Estimated by a model fitted to DFT

rutile stannic oxide (P4_2/mnm), Be_i-N_i complex by ML-HSE06 -> binding energy (positive if they attract) (Be_i(+2) + N_i(+2) → Be_i–N_i(+4)) -1.17 eV
m-hafnium dioxide, Mo_Hf-Mn_i complex by estimated HSE06 -> binding energy (positive if they attract) (Mo_Hf(-1) + Mn_i(-1) → Mo_Hf–Mn_i(-2)) 0.47 eV
diamond-cubic Ge (Fd-3m), Ag on Ge's site next to S on Ge's site by estimated HSE06 -> binding energy (positive if they attract) (Ag_Ge(-1) + S_Ge(+2) → Ag_Ge–S_Ge(+1)) 1.69 eV
aluminum nitride, Ca_Al-Mn_Al complex by ML-predicted HSE06 -> binding energy (positive if they attract) (Ca_Al(-1) + Mn_Al(+1) → Ca_Al–Mn_Al(0)) 0.84 eV
4H-silicon carbide, Ga_C-Co_i complex by estimated HSE06 -> binding energy (positive if they attract) (Ga_C(0) + Co_i(+2) → Ga_C–Co_i(+2)) 1.07 eV
sapphire (aluminium oxide), P_O-Y_Al complex by estimated HSE06 -> binding energy (positive if they attract) (Fermi level at the valence band's top) 0.87 eV
silicon, Au_Si-Y_Si complex by surrogate HSE06 -> binding energy (positive if they attract) (Fermi level at the conduction band's bottom) 0.95 eV
α-quartz silicon dioxide (P3_221), C_O-Sr_Si complex by surrogate HSE06 -> binding energy (positive if they attract) (C_O(-2) + Sr_Si(-2) → C_O–Sr_Si(-4)) -2.41 eV
ordered Hf0.5Zr0.5O2 (Pc), Ga_Zr-K_Zr complex, an ordered alloy by ML-HSE06 -> binding energy (positive if they attract) (Ga_Zr(-1) + K_Zr(-3) → Ga_Zr–K_Zr(-4)) 0.07 eV
beta-gallia, F_i-Mn_i complex by estimated HSE06 -> binding energy (positive if they attract) (between neutral defects) 2.98 eV
monoclinic ZrO2 (P21/c), Hf on Zr's site next to interstitial Cl by estimated HSE06 -> binding energy (positive if they attract) (Hf_Zr(0) + Cl_i(+2) → Hf_Zr–Cl_i(+2)) 0.05 eV
O1 Zn1, B-for-Zn substitution neighboring a Be interstitial by ML-predicted HSE06 -> binding energy (positive if they attract) (B_Zn(+1) + Be_i(+2) + 2 e⁻ → B_Zn–Be_i(+1)) 0.2 eV
rutile titania (P4_2/mnm), Be_Ti-S_O complex by surrogate HSE06 -> binding energy (positive if they attract) (between neutral defects) 2.94 eV
rutile GeO2 (P42/mnm), F on O's site next to Y on Ge's site by estimated HSE06 -> binding energy (positive if they attract) (between neutral defects) 4.07 eV
gallium(III) nitride, In_Ga-Ta_Ga complex by ML-estimated HSE06 -> binding energy (positive if they attract) (between neutral defects) 0.1 eV
C (Fd-3m), vacancy of C next to interstitial vanadium (V, which isn't a vacancy) by surrogate HSE06 -> binding energy (positive if they attract) (v_C(0) + vanadium_i(+1) → v_C–vanadium_i(+1)) 7.33 eV